# Values estimated by a neural network for real and hypothetical materials (not simulated directly)

ML-r2SCAN+rVV10 predicts that the TiTe2/ML GeSe junction has an unrelaxed interfacial cleavage energy of 0.33 J/m². ML-r²SCAN gives AgCo4 [Fmmm] a predicted E_gap of 0.00 eV. ML-r²SCAN gives the Sb_Zn + Zn_Sb antisite pair in Ba3Sb4Zn2 [C2/m] (charge: 0) a defect formation energy E_form of a closely spaced antisite pair of 2.05 eV. ML-r²SCAN predicts that L12 Pd3V has a direction-averaged coefficient of linear thermal expansion (CLTE) at 300 K of 12.2 10⁻⁶/K. ML-r2SCAN+rVV10 predicts that C22H26N4O2W2 [P-1] has an electron effective mass of 6.6 mₑ. ML-r2SCAN+rVV10 gives Co(0001) on Al-ended Ti2AlN(0001) (211 MAX structure) (remark: this method failed a lab check) a work of separation (WoS) of 3.95 J/m². ML-r2SCAN+rVV10 gives AgMg (110) bonded to fluorite-type PbF2 (111) (remark: this method failed a lab check) a work of separation (WoS) of 0.90 J/m². ML-r2SCAN+rVV10 with HSE06 band edges predicts that Cu3Au (111) bonded to fluorite-type BaF2 (111) has an n-type SBH of 3.69 eV. ML-r²SCAN predicts that La2LiO6Sb [I212121] has a predicted E_gap of 4.42 eV. ML-r²SCAN gives the (211) surface of Co5Mg2B [I4/mcm] a work function φ of 3.94 eV. ML-r²SCAN predicts that glassy Sn-C-H (38 at.% C and 24 at.% H, balance Sn, density 2.650 g/cm³) (remark: a learned potential made the glass) has a DC dielectric constant of 17.4. an ML model of a dielectric-dependent hybrid + spin-orbit coupling gives the β-Al1.25In0.5Ga0.25O3/β-Ga2O3 interface, strained to β-Al0.5Ga1.5O3 (001) (remark: this method failed a lab check) a conduction band lineup (second layer measured from the first layer) of -0.39 eV. ML-r²SCAN gives InO6TeY [P-31c] (temperature: 300 K) a κ_lat without phonon-isotope scattering of 9.4 W m-1 K-1. ML-HSE06 + spin-orbit coupling predicts that the In0.5Al0.4375Ga0.0625As/Mg0.5625Cd0.4375Se interface, strained to In0.875Al0.125As (001) (remark: this method failed a lab check) has a valence band lineup (first layer measured from the second layer) of 1.17 eV. ML-r2SCAN+rVV10 with HSE06 band edges gives Ni (001) bonded to orthorhombic perovskite-type CaZrO3 (001) an n-type SBH of 1.85 eV. ML-r2SCAN+rVV10 with HSE06 band edges predicts that the Fm-3m SrCl2 (110)/I-42d CuGaSe2 (103) interface, coincidence cell 2 has a valence band lineup (film measured from the substrate) of -3.00 eV. ML-r²SCAN predicts that CaCuGe2 [Cmcm] has an unscreened plasma frequency of 4.98 eV. ML-r²SCAN predicts that a (011)-oriented surface of Ca2Ge3Mn4 [Cmce] has a work function φ of 3.43 eV. ML-r²SCAN predicts that AuS2Ta [P-6m2] has an unscreened plasma frequency of 0.92 eV. ML-r²SCAN gives CrMnRuV [F-43m] a K_0 of 166 GPa. ML-r2SCAN+rVV10 predicts that CIr2 [P2] has a predicted E_gap of 0.00 eV. ML-r2SCAN+rVV10 with HSE06 band edges predicts that R-3c AlF3 (01-12) covered by P63/mmc PtSn (10-11), coincidence cell 4 (remark: this method failed a lab check) has an n-type SBH of 2.34 eV. ML-r2SCAN+rVV10 with HSE06 band edges gives Tm on Pb's site in PbCaSe2 [P4/nmm] (in the growth that favours it most) (remark: further charges may be stable) a formation energy with the Fermi level at midgap of 0.09 eV. ML-G0W0 with spin-orbit coupling gives BaPbS2 [R-3m] a predicted E_gap of 2.36 eV. ML-r2SCAN+rVV10 with HSE06 band edges gives the P-421m BaS3 (100)/P4/nmm Ca2OTe (001) interface, coincidence cell 2 a valence band lineup (film measured from the substrate) of -0.92 eV. ML-r²SCAN predicts that ordered Mg0.75Hg0.25O [Pmn21] (remark: without LO-TO splitting) has a highest optical phonon frequency at Γ of 577 1/cm. ML-r²SCAN predicts that glassy Ta-K-O (cation ratio Ta:K = 68:32) (remark: a learned potential made the glass) has a DC dielectric constant of 14.7. ML-r²SCAN predicts that a neutral Co monovacancy (V_Co) in Co6Ge4Zr [R-3m] (Co-rich growth conditions) has a formation energy E_f of 0.21 eV. ML-r²SCAN predicts that V2OF2 [P-3m1] (at 300 K) has a κ_lat without phonon-isotope scattering of 17.0 W m-1 K-1. ML-r2SCAN+rVV10 predicts that RbF·H2O [Cm] has a rigidity modulus of 8.9 GPa. ML-r²SCAN predicts that a (110)-oriented surface of AsHfRh [F-43m] has a surface energy of 1.86 J/m². ML-HSE predicts that F6PuSc [R-3m] has a predicted E_gap of 3.58 eV.